Estimated by a model fitted to DFT

rhombohedral LaAlO3 (R-3c), Sn on La's site next to Sr on La's site
functional: ML-HSE06
binding energy of the complex (positive if bound) for neutral pair from neutral constituents: 4.07 eV

bixbyite In2O3 (Ia-3, No. 206), (Mo_In–Ca_In) defect complex
functional: estimated HSE06
binding energy of the complex (positive if bound) for neutral pair from neutral constituents: 2.67 eV